Machine-learning estimates, not calculations

- I4/mmm TaNi2(001) on Pm-3n Nb3Sn(110): ML-r2SCAN+rVV10 W_sep 4.61 J/m^2
- Fm-3m CoSi2(110) on Fd-3m Bi2Ir2O7(110): ML-r2SCAN+rVV10 W_sep 3.01 J/m^2